formula, space group, theory, result
P8H6N2O6, "P21/c, #14", ML-HSE06 hybrid DFT, estimated band gap 4.62 eV
Mg30Al6Cu3Ag26, "I4/mcm, #140", ML-r2SCAN meta-GGA, plasma energy 5.02 eV